{"compound": "interface between Pt (001) and orthorhombic perovskite-type YAlO₃ (100)", "method": "ML-r2SCAN+rVV10 with HSE06 band edges", "electron Schottky barrier [eV]": 4.04}
{"compound": "interface between Os (0001) and B-type pentoxide-type Ta₂O₅ (111)", "method": "ML-r2SCAN+rVV10 with HSE06 band edges", "electron Schottky barrier [eV]": 1.37}
{"compound": "interface between Sn (100) and ZrO₂ (210) (polar orthorhombic hafnia type)", "method": "ML-r2SCAN+rVV10 with HSE06 band edges", "electron Schottky barrier [eV]": 1.83}
{"compound": "interface between Pb (001) and rock salt-type BaO (110)", "method": "ML-r2SCAN+rVV10 with HSE06 band edges", "electron Schottky barrier [eV]": 0.59}
{"compound": "interface between Co (0001) and BaO-ended cubic perovskite-type BaSnO₃ (001)", "method": "ML-r2SCAN+rVV10 with HSE06 band edges", "electron Schottky barrier [eV]": -0.41}
{"compound": "interface between Zr (0001) and rock salt-type KCl (110)", "method": "ML-r2SCAN+rVV10 with HSE06 band edges", "electron Schottky barrier [eV]": 1.38}
{"compound": "interface between Mo (110) and calcite-type MgCO₃ (10−14)", "method": "ML-r2SCAN+rVV10 with HSE06 band edges", "electron Schottky barrier [eV]": 2.32}
{"compound": "Sb(0001) on Sc2Si2O7(111) (thortveitite structure)", "method": "ML-r2SCAN+rVV10 with HSE06 band edges", "electron Schottky barrier [eV]": 2.65}
{"compound": "Rh(111) on MgF2(101) (rutile structure)", "method": "ML-r2SCAN+rVV10 with HSE06 band edges", "electron Schottky barrier [eV]": 3.70}
{"compound": "interface between Fe (110) and rutile-type SnO₂ (110)", "method": "ML-r2SCAN+rVV10 with HSE06 band edges", "electron Schottky barrier [eV]": -0.28}
{"compound": "Ir(001) on YVO4(110) (zircon structure)", "method": "ML-r2SCAN+rVV10 with HSE06 band edges", "electron Schottky barrier [eV]": 0.75}
{"compound": "interface between Pt₃Sn (111) and zircon-type ScPO₄ (100)", "method": "ML-r2SCAN+rVV10 with HSE06 band edges", "electron Schottky barrier [eV]": 2.57}
{"compound": "interface between Mo (110) and In₂O₃ (0001) (corundum type)", "method": "ML-r2SCAN+rVV10 with HSE06 band edges", "electron Schottky barrier [eV]": -0.71}
{"compound": "interface between Ni (001) and antifluorite-type Na₂O (111)", "method": "ML-r2SCAN+rVV10 with HSE06 band edges", "electron Schottky barrier [eV]": 2.51}
{"compound": "interface between CoAl (110) and SnO2-ended cubic perovskite-type BaSnO₃ (001)", "method": "ML-r2SCAN+rVV10 with HSE06 band edges", "electron Schottky barrier [eV]": -0.33}
{"compound": "Cd(0001) on BaF2(111) (fluorite structure)", "method": "ML-r2SCAN+rVV10 with HSE06 band edges", "electron Schottky barrier [eV]": 3.18}
{"compound": "Ag(001) on ZnGa2O4(001) (spinel structure)", "method": "ML-r2SCAN+rVV10 with HSE06 band edges", "electron Schottky barrier [eV]": 1.02}
{"compound": "Mo(110) on SrMoO4(112) (scheelite structure)", "method": "ML-r2SCAN+rVV10 with HSE06 band edges", "electron Schottky barrier [eV]": 0.79}
{"compound": "interface between Pt (001) and SiO₂ (101) (α-cristobalite type)", "method": "ML-r2SCAN+rVV10 with HSE06 band edges", "electron Schottky barrier [eV]": 4.62}
{"compound": "interface between Al (001) and rock salt-type SrO (110)", "method": "ML-r2SCAN+rVV10 with HSE06 band edges", "electron Schottky barrier [eV]": 0.77}
{"compound": "interface between Fe (110) and orthorhombic perovskite-type LaScO₃ (001)", "method": "ML-r2SCAN+rVV10 with HSE06 band edges", "electron Schottky barrier [eV]": 1.89}
{"compound": "Pt3Sn(111) on MgAl2O4(001) (spinel structure)", "method": "ML-r2SCAN+rVV10 with HSE06 band edges", "electron Schottky barrier [eV]": 3.86}
{"compound": "interface between K (110) and spinel-type MgGa₂O₄ (001)", "method": "ML-r2SCAN+rVV10 with HSE06 band edges", "electron Schottky barrier [eV]": 0.22}
{"compound": "interface between K (110) and rhombohedral perovskite-type LaAlO₃ (10−14)", "method": "ML-r2SCAN+rVV10 with HSE06 band edges", "electron Schottky barrier [eV]": 0.49}
{"compound": "interface between W (110) and valentinite-type Sb₂O₃ (100)", "method": "ML-r2SCAN+rVV10 with HSE06 band edges", "electron Schottky barrier [eV]": 1.22}
{"compound": "Ir(001) on Bi2O3(−101) (bismite structure)", "method": "ML-r2SCAN+rVV10 with HSE06 band edges", "electron Schottky barrier [eV]": 1.79}
{"compound": "W(110) on CaWO4(112) (scheelite structure)", "method": "ML-r2SCAN+rVV10 with HSE06 band edges", "electron Schottky barrier [eV]": 1.26}
{"compound": "interface between TiAl (101) and scheelite-type SrMoO₄ (001)", "method": "ML-r2SCAN+rVV10 with HSE06 band edges", "electron Schottky barrier [eV]": 0.60}
{"compound": "TiN(001) on HfO2(001) (baddeleyite structure)", "method": "ML-r2SCAN+rVV10 with HSE06 band edges", "electron Schottky barrier [eV]": 1.23}
{"compound": "Au(111) on Li3PO4(010) (lithiophosphate structure)", "method": "ML-r2SCAN+rVV10 with HSE06 band edges", "electron Schottky barrier [eV]": 5.16}
{"compound": "interface between Zn (0001) and wurtzite-type BeO (10−10)", "method": "ML-r2SCAN+rVV10 with HSE06 band edges", "electron Schottky barrier [eV]": 4.86}
{"compound": "interface between Ce (001) and thortveitite-type Y₂Si₂O₇ (111)", "method": "ML-r2SCAN+rVV10 with HSE06 band edges", "electron Schottky barrier [eV]": 1.48}